Estimates, from a fitted model

For each compound: ML-estimated formation enthalpy [eV/atom]; ML-estimated volume per atom [Å³ per atom]; ML-estimated bulk modulus [GPa]
Ta0.3Cr0.7O2 | -2.51 10.3 210
BaSbCl5 | -1.82 30 19
K6ZnSi2 | -0.12 38 14
Sc2Ni25 | -0.16 11.6 180
Er11Tb2Lu5O27 | -3.88 14.4 150
SiAg | 0.09 17.5 90
CoGd0.97Ho0.03O2.968 | -2.61 10.6 180
NbAl1.64Cu0.36 | -0.45 15.6 150
CdInH2I5O10 | -0.77 17.1 36
Ge2Cl2O (Cmc21) | -1.06 24 15
YCo | -0.17 20 78
Sr2LaGaO5 | -3.11 14.8 110
SrNi2 | -0.09 17.1 80
Ca9Sn3N2 | -0.88 26 50
MnSiPt2 | -0.63 14.4 200
Y2BiSe4 | -1.52 27 52
KNiO3 | -1.08 14.0 42
diruthenium trioxide | -1.00 10.3 270
CsS2 | -0.86 34 12
FeF5 | -1.70 13.3 13
Ge2NCl5 | -0.89 28 10
AlGeMo | -0.31 15.1 160
Y3Pt4 | -1.17 20 130
Tb3O4 | -3.84 15.1 140